Cr(110) on Pb-ended PbTiO3(100) (tetragonal perovskite structure) by ML-r2SCAN+rVV10 with HSE06 band edges → n-type SBH 0.63 eV
Zr-ended SrZrO$_{3}$(101) with a V(110) overlayer by ML-r2SCAN+rVV10 with HSE06 band edges → n-type SBH 1.25 eV
Au(001) on Mg-ended KMgF3(001) (cubic perovskite structure) by ML-r2SCAN+rVV10 with HSE06 band edges → n-type SBH 5.30 eV
corundum-type Al$_{2}$O$_{3}$(01$\bar{1}$2) with a Zr(0001) overlayer by ML-r2SCAN+rVV10 with HSE06 band edges → n-type SBH 3.32 eV
Ni(001) on Ta3N5(110) (pseudobrookite structure) by ML-r2SCAN+rVV10 with HSE06 band edges → n-type SBH 0.52 eV
LaPO$_{4}$(001) with a V(110) overlayer by ML-r2SCAN+rVV10 with HSE06 band edges → n-type SBH 2.57 eV
LaPO$_{4}$(001) with an Ir(001) overlayer by ML-r2SCAN+rVV10 with HSE06 band edges → n-type SBH 3.94 eV
Y$_{2}$SiO$_{5}$(001) with a RuAl(110) overlayer by ML-r2SCAN+rVV10 with HSE06 band edges → n-type SBH 3.19 eV
GaPO$_{4}$(01$\bar{1}$2) with a Ga(010) overlayer by ML-r2SCAN+rVV10 with HSE06 band edges → n-type SBH 2.38 eV
LiAlO$_{2}$(100) with an In(101) overlayer by ML-r2SCAN+rVV10 with HSE06 band edges → n-type SBH 2.12 eV
SrO(001) with a Hf(0001) overlayer by ML-r2SCAN+rVV10 with HSE06 band edges → n-type SBH 0.64 eV
V$_{2}$O$_{5}$(001) with a Bi(0001) overlayer by ML-r2SCAN+rVV10 with HSE06 band edges → n-type SBH 0.55 eV